Calculated results with some random noise added

{"formula": "zinc-blende GaAs", "case": "In occupying one Ga site as a nearest neighbour of Si at a site normally held by Ga", "xc": "approximate HSE06", "binding energy, neutral complex from neutral partners [eV]": 0.33}
{"formula": "HfZrO4", "sg": "Pc", "case": "Al on the Zr sublattice and H at an interstitial site on neighbouring sites, an ordered alloy", "xc": "approximate HSE06", "binding energy of the 0 complex [eV]": 0.97}
{"formula": "c-Si", "case": "one Ge atom in place of a host Si atom adjacent to Te at a site normally held by Si", "xc": "approximate HSE06", "binding energy when E_F lies at mid-gap [eV]": -0.23}
{"formula": "polar orthorhombic HfO2", "sg": "Pca21", "case": "C_O-Zr_Hf complex", "xc": "approximate HSE06", "remark": "C_O–Zr_Hf(+6) has rearranged away from the named sites; the host may rearrange around C_O–Zr_Hf(+6); C_O–Zr_Hf(+6) may not be converged; the host may rearrange around C_O(+6); C_O(+6) may not be converged", "association energy for C_O(+6) + Zr_Hf(0) → C_O–Zr_Hf(+6) [eV]": 0.07}
{"formula": "4H-SiC", "case": "nearest-neighbor pair of a N_C substitution and a carbon atom occupying a silicon site", "xc": "approximate HSE06", "complex binding energy, C_Si(0) + N_C(+1) + e⁻ → C_Si–N_C(0) [eV]": 1.18}
{"formula": "InGaZnO4", "sg": "P2/m", "case": "complex of Zn substituting for Ga and a missing Ga atom, an ordered alloy", "xc": "approximate HSE06", "remark": "Zn_Ga–v_Ga(+1) can rearrange into a lower defect; the host may rearrange around Zn_Ga–v_Ga(+1); the host may rearrange around v_Ga(0); v_Ga can rearrange into a lower defect", "pair binding energy at total charge +1 [eV]": 1.29}
{"formula": "bixbyite Sc2O3", "case": "complex of a vacancy on the Sc sublattice and the N_O substitutional defect at nearest-neighbour separation", "xc": "approximate HSE06", "E_B (neutral) [eV]": 4.2}
{"formula": "cubic In2O3", "case": "F interstitial beside a N_O substitution", "xc": "approximate HSE06", "remark": "N_O–F_i(+3) can rearrange into a lower defect; N_O–F_i(+3) is lower with its parts further apart; N_O–F_i can rearrange into a lower defect; F_i can rearrange into a lower defect", "energy released by the reaction N_O(+4) + F_i(-1) → N_O–F_i(+3) [eV]": 1.31}
{"formula": "orthorhombic Si2N2O", "case": "single O atom replacing N as a nearest neighbour of a single H interstitial", "xc": "approximate HSE06", "remark": "the host may rearrange around O_N–H_i(-2); some electrons of O_N(-3) may be the host's own", "equilibrium binding energy at the conduction band's bottom [eV]": -0.28}
{"formula": "wurtzite ZnO", "sg": "P63mc", "case": "F at a site normally held by O adjacent to the O monovacancy", "xc": "approximate HSE06", "binding energy at E_F = mid-gap [eV]": -0.93}
{"formula": "alpha-Al2O3", "sg": "R-3c", "case": "first-neighbour pair formed by the La-on-Al substitution and an extra H atom between lattice sites", "xc": "approximate HSE06", "neutral-state association energy [eV]": -0.28}
{"formula": "wurtzite GaN", "case": "complex of P substituting for N and a Ga atom at an interstitial site", "xc": "approximate HSE06", "binding energy (positive if they attract) (Fermi level at mid-gap) [eV]": 0.78}